Crystal & Theory & Remark & Result \\
\hline
silicon gallium oxide glass (Ga/(Si+Ga) = 0.32) & ML-r2SCAN+rVV10 & a learned potential made the glass & energy of formation ΔE_f -2.64 eV per atom \\
P42/mnm MgH2(100) on Fd-3m C(111) & ML-r2SCAN+rVV10 with HSE06 band edges & - & valence band offset of MgH₂ with respect to C -1.39 eV \\
amorphous Ga41Ti38Ge21 oxide & ML-r2SCAN+rVV10 & a learned potential made the glass & Young's modulus 98 GPa \\
amorphous La40Hf36Ta24 oxide & ML-r2SCAN+rVV10 & a learned potential made the glass & Young's modulus 102 GPa \\